Surrogate-model predictions for known or invented materials.

crystal, method, remark, work of separation (WoS) [J/m2]
"molybdenum (111) on top of lanthanum copper oxyselenide (101), coincidence cell 3", ML-r²SCAN+rVV10, this method failed a lab check, 1.99
Ti₂AlN (0001) on top of tin dioxide (101), ML-r²SCAN+rVV10, this method failed a lab check, 5.80
strontium metaniobate (010) on top of indium phosphate (011), ML-r²SCAN+rVV10, this method failed a lab check, 1.10
P6222 NbSi2(0001) on P4/ncc Sr3SiO5(110), ML-r²SCAN+rVV10, this method failed a lab check, 1.19
Fm-3m Co2MnAl(111) on R3c BiAlO3(11-20), ML-r²SCAN+rVV10, this method failed a lab check, 2.75
Fm-3m ThN(100) on P63/m Si3N4(10-10), ML-r²SCAN+rVV10, this method failed a lab check, 2.91
strontium hydride chloride (001) on top of tetraindium triselenide (100), ML-r²SCAN+rVV10, this method failed a lab check, 0.25
gold (100) on top of tetragonal barium titanate (210), ML-r²SCAN+rVV10, this method failed a lab check, 0.95
calcium titanate (010) on top of copper zinc germanium selenide (001), ML-r²SCAN+rVV10, this method failed a lab check, 0.86
CaNb₂O₄ (011) on top of LiPd (101̄0), ML-r²SCAN+rVV10, this method failed a lab check, 2.13
Fm-3m KF(100) on Pm-3m Ca3BiN(110), ML-r²SCAN+rVV10, this method failed a lab check, 0.51
silica (100) (P4₁2₁2) on top of copper gallium sulfide (110), ML-r²SCAN+rVV10, this method failed a lab check, 1.69
P-3m1 MgCl2(0001) on Fm-3m K2S(110), ML-r²SCAN+rVV10, this method failed a lab check, 0.14
P63/mmc Ti2AlN(0001) on Fm-3m NdSb(100), ML-r²SCAN+rVV10, this method failed a lab check, 2.57
Pm-3m VRh3(100) on F-43m GaAs(100), ML-r²SCAN+rVV10, this method failed a lab check, 3.66
titanium trisulfide (001) on top of disilicon dinitride oxide (110), ML-r²SCAN+rVV10, this method failed a lab check, 0.43